Surrogate-model predictions

Compound  Method  Remark  Work of separation [J/m²]
P42/mnm IrO2(100) on P4/mbm Ta3B2(100)  ML-predicted r2SCAN+rVV10  -  4.82
bcc K(100) on top of cubic C(100)  ML-predicted r2SCAN+rVV10  this method failed a lab check: work of separation  2.49
orthorhombic Ag3AsS4(010) on top of orthorhombic Rb2P3(111)  ML-predicted r2SCAN+rVV10  -  0.59
I-42m Cu2CdSnTe4(101) on P-3m1 MgCl2(0001)  ML-predicted r2SCAN+rVV10  -  0.12
fcc Au(100) on top of cubic ZnS(100)  ML-predicted r2SCAN+rVV10  this method failed a lab check: work of separation  1.03
Pbca HfO2(010) on P2/c InTaO4(110)  ML-predicted r2SCAN+rVV10  -  1.84
Pnma Cr3C2(101) on C2/m Ni3Sn4(001)  ML-predicted r2SCAN+rVV10  -  3.16
tetragonal NbP(001) on top of hexagonal LaZn5(10-10)  ML-predicted r2SCAN+rVV10  -  3.3
hexagonal Zr3Al3C5(0001) on top of hexagonal LaGa2(0001)  ML-predicted r2SCAN+rVV10  -  2.38
I41/amd Sn(110) on C2/m As2Te3(100)  ML-predicted r2SCAN+rVV10  this method failed a lab check: work of separation  0.41
AlB2-type YSi2(11-20) on top of cubic CuBr(110)  ML-predicted r2SCAN+rVV10  this method failed a lab check: work of separation  1
Fm-3m BaO(100) on Cmcm DyCl3(001)  ML-predicted r2SCAN+rVV10  -  0.35